Machine-learning estimates, not calculations

ML-HSE06 predicts that a complex of a Mo dopant on a Ga site and Li in an interstitial position (Mo_Ga–Liᵢ) in cubic GaAs has a pairing energy for (Mo_Ga–Liᵢ)× formed from Mo_Ga′ + Liᵢ• (positive if bound) of 0.57 eV.
ML-predicted HSE06 gives a complex of an Y dopant on a Zn site and C in an interstitial position (Y_Zn–Cᵢ) in wurtzite ZnO a pairing energy for (Y_Zn–Cᵢ)••• formed from Y_Zn• + Cᵢ•• (positive if bound) of -1.04 eV.
estimated r2SCAN gives diffusion of interstitial F in zinc-blende ZnSe (q=+1) a migration barrier of 1.04 eV.
estimated HSE06 predicts that a complex of Ag on a lattice site and Al on a lattice site (Ag_Si–Al_Si) in diamond cubic Si (space group Fd3̄m) (remark: shallow levels aren't counted) has an acceptor ionization energy (-1/0) of 0.62 eV.
ML-predicted HSE06 gives a complex of a La dopant on a Hf site and a Te dopant on an O site (La_Hf–Te_O) in HfO₂ (space group Pca2₁) (remark: shallow levels aren't counted) a charge-state transition level (+5/+7) referenced to the VBM of 0.6 eV.
ML-estimated HSE06 gives a complex of a C dopant on an O site and a missing Zr atom (C_O–v_Zr) in monoclinic ZrO₂ a pairing energy for (C_O–v_Zr)′′′′′′ formed from C_O′′ + v_Zr′′′′ (positive if bound) of -1.48 eV.
surrogate HSE06 predicts that a complex of a B dopant on a Ga site and vanadium in an interstitial position in wurtzite GaN has a pairing energy for neutral defects (positive if bound) of 1.29 eV.
ML-estimated HSE06 predicts that a complex of a Si dopant on an O site and a native O interstitial (Si_O–Oᵢ) in bixbyite In₂O₃ (space group Ia3̄) (remark: shallow levels aren't counted) has a charge-state transition level (+2/+4) referenced to the VBM of 1.66 eV.